We used a machine-learned model to estimate what the named method would give for every value below; these are not calculations or measurements. Some random noise has been added.

Our ML-predicted HSE06 estimate of the sequential binding energy (energy with which the preformed neutral cluster holds one further neutral interstitial) for a single Au interstitial held at a vacant site bordered by three Al in substitutional positions in silicon is 4.4 eV.
Q: What is the ML-predicted HSE06 capture energy (drop in energy on adding one neutral interstitial to the neutral cluster) for the Nb interstitial added to a single In4V defect in silicon? A: about 0.9 eV.
Within ML-predicted HSE06, the interstitial trapping energy (energy before capture minus energy after, neutral charge states throughout) for one Mo atom in an interstitial position bound to a dopant-vacancy complex of composition Ga4V in germanium comes to 2.4 eV.
The ML-predicted HSE06 number for the incremental interstitial binding energy of the Al_i defect bound to the GaV complex in germanium (remark: all defects neutral) is 5.3 eV.
For the Cr interstitial attached to a monovacancy with four Al substituted in its first shell in Ge, ML-predicted HSE06 gives the interstitial trapping energy (energy before capture minus energy after, neutral charge states throughout) as 2.4 eV.
